Q: What does ML-DFT-r2SCAN give for Ag₅Mn₄Ni in P4/mmm?
A: The imaginary part of the interband dielectric function at 3 eV is 9.0.

Q: What does ML-DFT-r2SCAN give for S₄Y₃ in C2/m?
A: The imaginary part of the interband dielectric function at 3 eV is 0.684.

Q: What does ML-DFT-r2SCAN give for Au₃Ga₈La₃ in Immm?
A: The imaginary part of the interband dielectric function at 3 eV is 16.5.

Task: estimate the ML-DFT-r2SCAN result for AgHf₆Ni₅ in Immm.
Answer: imaginary part of the interband dielectric function at 3 eV 12.3

Q: What does ML-DFT-r2SCAN give for LaSi₆Sr₂ in P6/mmm?
A: The imaginary part of the interband dielectric function at 3 eV is 8.0.

Q: What does ML-DFT-r2SCAN give for AlB₃Sc in Cmcm?
A: The imaginary part of the interband dielectric function at 3 eV is 13.4.

Q: What does ML-DFT-r2SCAN give for ordered Ca₂Hf₂Si₀.₅Ge₀.₅N₂ in Cmcm?
A: The imaginary part of the interband dielectric function at 3 eV is 8.1.

Task: estimate the ML-DFT-r2SCAN result for Pd₄Sr₂Zn₃ in P1.
Answer: imaginary part of the interband dielectric function at 3 eV 9.0